Predictions of a model fitted to DFT for materials that may not exist (not calculations).

* cubic Au1 In1 La1 (210) (F4̄3m, no. 216): ML-r²SCAN E_vac − EF 3.28 eV